Predictions of a model fitted to DFT for known or invented materials:

We ran ML-r2SCAN on Be<sub>2</sub>MgP<sub>2</sub> [P-4m2, tetragonal] and found that its electronic dielectric constant is 9.

We ran ML-HSE06 on NiO<sub>7</sub>P<sub>2</sub> [P31m, trigonal] and found that its electronic dielectric constant is 5.1.